Machine-learning estimates, not calculations

Compound	Functional	Work of separation [J/m2]
Cmc21 SrBi2Ta2O9(100) on Fm-3m CeO2(110)	ML-predicted r²SCAN+rVV10	1.4